{"compound": "ScTi2PtN", "space_group": "I4/mcm", "method": "ML-r2SCAN, quasi-harmonic to first order", "r²SCAN orientation-averaged coefficient of linear thermal expansion at 300 K [×10⁻⁶ K⁻¹]": 7}
{"compound": "1L α-In2Se3 (tetrahedral In down)/NbN(100) interface", "method": "ML-r2SCAN+rVV10 with HSE06 band edges", "remark": "this method failed a lab check", "Ec − EF at the interface [eV]": 0.0}
{"compound": "amorphous 59SiO2-41SrO (mol%)", "method": "ML-r2SCAN+rVV10", "remark": "a learned potential made the glass", "energy of formation [eV per atom]": -3.2}
{"compound": "Sc10Y3Te3", "space_group": "P-62m", "system": "(10-11) surface plane", "method": "ML-r2SCAN+rVV10", "E_surf [J m-2]": 1.2}
{"compound": "Cr4ZrMnSb2", "space_group": "I4/mcm", "system": "(100) surface plane", "method": "ML-r²SCAN", "work function φ [eV]": 4.1}
{"compound": "AuZn(110) (Pm-3m) on top of MoSe2(0001) (P63/mmc)", "method": "ML-r2SCAN+rVV10", "remark": "this method failed a lab check", "work of separation W_sep [J m-2]": 0.5}
{"compound": "CdSe(0001)A (P63mc) on top of AgCl(100) (Fm-3m), fit 4", "method": "ML-r2SCAN+rVV10", "remark": "this method failed a lab check", "work of separation W_sep [J m-2]": 0.6}
{"compound": "LiYZnSn", "space_group": "P3m1", "method": "ML-r²SCAN", "estimated band gap Eg [eV]": 0.0}
{"compound": "Y2HfS5", "space_group": "Cmcm", "system": "Y on Hf's site", "method": "ML-r2SCAN+rVV10 with HSE06 band edges", "remark": "further charges may be stable", "(0/-) level relative to the valence band maximum [eV]": 0.3}
{"compound": "Tl3BiF6", "space_group": "P21/c", "method": "ML-r²SCAN", "electron band mass [m0]": 0.9}
{"compound": "K(110) in contact with CdF2(110) (fluorite type)", "method": "ML-r2SCAN+rVV10 with HSE06 band edges", "Ec − EF at the interface [eV]": -0.2}
{"compound": "Li3LaSb2", "space_group": "R-3", "method": "ML-r2SCAN+rVV10", "estimated band gap Eg [eV]": 0.6}
{"compound": "β-AlGaO3/β-(Al0.375Ga0.625)2O3 heterojunction grown on β-Al1.5Ga0.5O3(−201)", "method": "an ML model of a dielectric-dependent hybrid + spin-orbit coupling", "remark": "this method failed a lab check", "conduction band offset of β-Al0.75Ga1.25O3 with respect to β-AlGaO3 [eV]": -0.3}
{"compound": "AlGaSb (Al content 50%)/In0.3125Al0.6875As0.6875Sb0.3125 heterojunction grown on InP(001)", "method": "ML-HSE06 + spin-orbit coupling", "remark": "this method failed a lab check", "valence band offset of Al0.5Ga0.5Sb with respect to In0.3125Al0.6875As0.6875Sb0.3125 [eV]": 0.6}
{"compound": "(N2H5)(AlF4)", "space_group": "C2/c", "method": "ML-r2SCAN+rVV10", "estimated band gap Eg [eV]": 6.9}
{"compound": "a-SiO2/Fe3Ni interface", "method": "ML-r²SCAN", "remark": "a learned potential made the glass", "work of separation with slabs frozen at the interface geometry [J m-2]": 1.3}